1. Sr2Pd2Zn in Fdd2: ML-r²SCAN intrinsic resistivity at 300 K 32.6 micro-ohm cm
2. RhPtGe3 in I4mm: ML-r²SCAN intrinsic resistivity at 300 K 27.1 micro-ohm cm
3. V4Sn7Mo3Au7 in P2_1/m: ML-r²SCAN intrinsic resistivity at 300 K 88 micro-ohm cm
4. SrCaMgCuGe2 in P6_3/mmc: ML-r²SCAN intrinsic resistivity at 300 K 45.4 micro-ohm cm